rhombohedral Li6ZnBr2F6 (#146) was studied in ML-r²SCAN, quasi-harmonic to first order, where its r²SCAN orientation-averaged coefficient of linear thermal expansion at 300 K equals 28.4 ×10⁻⁶ K⁻¹. amorphous Ca0.7Ge0.3O0.95N0.24/GaN was studied in ML-r²SCAN with hybrid band edges (remark: a learned potential made the glass; this method failed a lab check), where its conduction band offset (insulator relative to the semiconductor) equals 0.93 eV.